{"formula": "LaSiTe3PtS2", "sg": "P1", "xc": "ML-r²SCAN+rVV10", "Debye temperature TD [K]": 183}